Values estimated by a neural network for possibly hypothetical materials (not calculations).

We ran ML-DFT (r2SCAN) on NiBaO2 in P4/mmm, tetragonal and found that its hole mass is 1.1 mₑ.
When Ti4VIn3 in I4/m is calculated with ML-DFT (r2SCAN), the ΔH_f is -0.2 eV atom⁻¹.
When a ZnCdSe (68.75% Zn)/Zn0.75Mg0.25Se0.9375Te0.0625 heterostructure, pseudomorphic on Zn0.75Cd0.25Se(001) is calculated with ML-HSE06 + spin-orbit coupling (remark: this method failed a lab check), the VBO (first layer relative to the second layer) is 0.1 eV.
We ran ML-DFT (r2SCAN) on La2Ir4PtGe3 in P-4m2 and found that its Drude plasma energy ħΩ_p is 3.0 eV.
We ran ML-r²SCAN+rVV10 with HSE06 band edges on a β-Ta2N(0001)/titanium dioxide (101) (P42/mnm) stack (remark: this method failed a lab check) and found that its n-type barrier height is 0.6 eV.
We ran ML-DFT (r2SCAN) on Ca4HfBe2H2N6 in C2/m, monoclinic (remark: without LO-TO splitting) and found that its highest phonon wavenumber at q = 0 (without LO–TO splitting) is 2549 cm-1.
When a CaHf31C16N16(31-1) slab in Cm, monoclinic is calculated with ML-RPBE, the DFT-RPBE adsorption energy E_ads of H is -0.2 eV.
When LaMg2Si2 in I4/mmm, tetragonal is calculated with ML-DFT (r2SCAN), the incompressibility is 70 GPa.